| compound | space group | system | method | result |
|---|---|---|---|---|
| Hf6Co9Si6Ge2 | P3 | - | ML-r2SCAN, quasi-harmonic to first order | r2SCAN-calculated average linear thermal expansivity at T = 300 K 8 ppm/°C |
| YMg9Au3 intermetallic | C2/m | - | ML-r2SCAN | estimated bandgap energy 0.0 eV |
| Hf16AgHg4N10 (hafnium silver mercury nitride) | Imm2 | - | ML-r2SCAN | shear modulus μ 100 GPa |
| (100) LiAl2PS2 surface | Cmc2_1 | from the bulk band edges | ML-HSE06 | E_vac − E_VBM 6.4 eV |